| Formula | Symmetry | Theory | Result |
|---|---|---|---|
| Y3Bi2Se | #71 | ML-r2SCAN meta-GGA | r2SCAN plasma frequency 3.6 eV |
| Nb3S2 | #139 | ML-r2SCAN, from the Fermi surface | average plasma frequency ωp 4.5 eV |
| TaHf4P5 | #139 | ML-r2SCAN meta-GGA | plasma frequency ωp 6.3 eV |
| YYbS3 | #69 | ML-r2SCAN meta-GGA | plasma frequency ωp 0.3 eV |
| La3Pd20Si6 | Fm-3m | ML-r2SCAN meta-GGA | plasma frequency ωp 2.9 eV |
| Rh3In2Al | Cmmm | ML-r2SCAN+rVV10 | plasma frequency ωp 4.8 eV |
| Sr3Mg7Ca2 | #166 | ML-r2SCAN meta-GGA | plasma frequency ωp 3.8 eV |
| Li4Pt9H27 | Immm | ML-r2SCAN meta-GGA | plasma frequency ωp 3.8 eV |
| Ca5Au2Cd | #140 | ML-r2SCAN meta-GGA | plasma frequency ωp 2.9 eV |
| Sc2GeSe2 | P4/nmm | ML-r2SCAN meta-GGA | plasma frequency ωp 3.6 eV |
| Ca2RhCuIn | Imm2 | ML-r2SCAN meta-GGA | plasma frequency ωp 4.5 eV |
| NiRh2Ir3 | C2/c | ML-r2SCAN meta-GGA | plasma frequency ωp 4.9 eV |
| BaSrNb3InPt11 | #187 | ML-r2SCAN meta-GGA | plasma frequency ωp 3.0 eV |
| ScPd | #225 | ML-r2SCAN meta-GGA | plasma frequency ωp 6.5 eV |
| Pd3SrIn4 | R-3m | ML-r2SCAN meta-GGA | plasma frequency ωp 5.4 eV |
| Si4Rh3Pd | #123 | ML-r2SCAN meta-GGA | plasma frequency ωp 4.9 eV |